Within ML-r²SCAN, HfPd₄CuZn₄ intermetallic (Cmmm) is found to have a formation energy of -0.5 eV per atom. The (001) face of potassium lanthanum niobium oxide KLa₂NbO₆ (C2/m) was studied in ML-r²SCAN, where its ionization potential equals 4.3 eV. Within ML-r²SCAN, a-Ga₁₄.₅In₁₃.₇Zn₆.₉Sn₅.₂O₅₉.₇ (remark: a learned potential made the glass) is found to have a static dielectric constant of 14. the magnesium mercury zinc sulfide MgHg₂ZnS₄ (I4̄2m) was studied in ML-r²SCAN, where its mean lattice thermal conductivity with one isotope of each element at 300 K by the Boltzmann equation in r2SCAN equals 1.3 W/(m K). Within ML-RPBE, the (112) surface of V3MnRu2 (P4/mmm) is found to have an adsorption energy of C by RPBE of 1.0 eV. ThFe intermetallic (P4/mmm) was studied in ML-r²SCAN, where its resistivity at 300 K equals 28 μΩ cm. Ba9Sr3In8P16 (C2/m) was studied in ML-r²SCAN, where its formation energy equals -1.0 eV per atom. Sr₅Nb₃GeO₁₄ (P2₁) was studied in ML-r²SCAN, where its electronic permittivity by r2SCAN equals 4.9. A neutral manganese monovacancy (V_Mn) in InMn₂Pt₃ intermetallic (P6/mmm) (Mn-rich) was studied in ML-r²SCAN, where its formation energy equals 1.6 eV. Zr₆AgAl intermetallic (I4/mmm) was studied in ML-r²SCAN, where its predicted band gap equals 0.0 eV. Within ML-r²SCAN, the (001) face of zinc molybdenum oxide ZnMo₂O₇ (P2₁) is found to have an ionization potential of 8.8 eV. amorphous germanium-silicon-arsenic-tellurium-selenium (20 at.% Ge, 16 at.% Si, 26 at.% As, 30 at.% Te and 8 at.% Se) was studied in ML-r²SCAN+D3 (remark: a learned potential made the glass), where its formation energy equals 0.0 eV/atom. Within ML-r²SCAN, RbBeGaB2O6 (P-1) is found to have a static dielectric constant of 6.1. Mg₃Pd₂AgIn₃ intermetallic (P6̄2m) was studied in ML-r²SCAN, where its formation energy equals -0.4 eV per atom. Within ML-r²SCAN+rVV10 with HSE06 band edges, Fm-3m Na2S(111) on P63/m Si3N4(10-10) is found to have a valence offset (film less substrate) of -0.3 eV. C₄H₄N₂OS (P4̄m2) was studied in ML-r²SCAN+rVV10, where its predicted band gap equals 3.0 eV.